Neural-network predictions for known or invented materials:

Crystal & Symmetry & System & Functional & Remark & Result \\
\hline
hexagonal Cr$_3$BeB$_5$ (chromium beryllium boride) & No. 189 & (30-32) slab & ML-r2SCAN & - & work function 4.73 eV \\
rhombohedral Na$_2$AgCoF$_6$ (sodium silver cobalt fluoride) & No. 146 & - & ML-r²SCAN+U & - & hole mass 13.8 m_e \\
tetragonal Ho$_4$Ti$_{27}$Zn$_{10}$Ga$_7$C$_{14}$ & No. 139 & - & ML-r2SCAN & - & shear modulus 94 GPa \\
amorphous Fe40Co13Ga28Ta19 & - & - & ML-r2SCAN & a learned potential made the glass; the modulus is about 15% above a fully relaxed glass's & Young's modulus 134 GPa \\
tetragonal Cr-Ni-Zn compound CrNi$_5$Zn$_4$(114) surface & No. 123 & - & an ML model of the study of adsorption in HSE06 (starting from r²SCAN's structures) & - & adsorption energy of N by HSE06 -0.69 eV \\
amorphous LaC (atomic ratio La:C = 52:48, density 2.342 g/cm³) & - & - & ML-r²SCAN+rVV10 & a learned potential made the glass & formation energy -0.07 eV/atom \\
orthorhombic Re$_2$RuSb$_6$ (rhenium ruthenium antimonide) & No. 63 & (021) slab & ML-r2SCAN & - & work function 4.63 eV \\
cubic U-Co-Rh compound UCoRh$_6$ & No. 225 & - & ML-r2SCAN & - & plasma frequency 4.95 eV \\
Sc2Zn2Al & R3m & - & ML-r2SCAN & - & formation energy -0.42 eV per atom \\
BaIn2O3 & P6322 & O migration by the vacancy mechanism, charge: -2, path: the easiest & ML-r²SCAN on a learned potential's paths & - & migration barrier 0.68 eV \\
amorphous Zr–Nb–O (22.2 at.% Zr, 9.5 at.% Nb and 68.3 at.% O) & - & - & ML-r²SCAN with HSE06's shift & a learned potential made the glass; this method failed a lab check & estimated Tauc gap 4.40 eV \\
Hg$_x$Mg$_{1-x}$Se (x = 0.6875)/MgS$_{1-x}$Te$_x$ (x = 0.375) heterojunction, coherently strained to (001)-oriented AlP & - & - & ML-HSE06 + SOC & this method failed a lab check & hole barrier from the first layer into the second 0.10 eV \\
Fm-3m gold (111)/Fm-3m barium fluoride (110) stack, lattice match 3 & - & - & ML-r²SCAN+rVV10 with HSE06 band edges & this method failed a lab check & electron barrier 4.75 eV \\
amorphous As29Ge27Se44 & - & - & ML-r²SCAN+rVV10 & a learned potential made the glass & formation energy -0.08 eV/atom \\
tantalum trialuminide/silicon (001) & - & - & ML-r2SCAN & - & interface energy 1.25 J/m² \\
P6$_3$/mmc tungsten diselenide (0001) with a P2/c yttrium tantalate (001) overlayer & - & - & ML-r²SCAN+rVV10 & this method failed a lab check & work of separation 0.34 J/m² \\
Ta3NbGe2 & Pbcm & (100) surface & ML-LDA & - & work function 4.41 eV \\
hexagonal silver iodide & No. 186 & Li interstitial defect (Li$_{i}$) & an ML model of the study of a defect (r²SCAN, against HSE06's band edges) & further charges may be stable & defect's formation energy in mid-gap, under the growth that favours it 0.67 eV \\
orthorhombic Ga$_5$As$_3$S$_3$ & No. 25 & S antisite on the As site (S$_{As}$) & ML-r²SCAN with HSE06 band edges & further charges may be stable & transition level above valence band (+1/0) 1.72 eV \\
amorphous Si–Ga–B–O (15.2 at.% Si, 14.8 at.% Ga, 7 at.% B and 63 at.% O) & - & - & ML-r²SCAN with HSE06's shift & a learned potential made the glass; this method failed a lab check & estimated Tauc gap 4.89 eV \\
monoclinic SmCd$_{14}$Ga$_7$Ag$_7$Te$_{30}$ & No. 8 & - & ML-r2SCAN & - & resistivity at 300 K 98 μΩ cm \\
strontium molybdate (001) covered by iron (110) & - & - & ML-r²SCAN+rVV10 with HSE06 band edges & - & electron barrier 0.86 eV \\
amorphous GeSbSeS (atomic ratio Ge:Sb:Se:S = 22:10:15:53) & - & - & ML-r²SCAN+rVV10 & a learned potential made the glass & density 3.28 g/cm³ \\
amorphous Si–Ti–Nb–O (13.9 at.% Si, 12.3 at.% Ti, 6.1 at.% Nb and 67.7 at.% O) & - & - & ML-r2SCAN & a learned potential made the glass & static dielectric constant 11.1 \\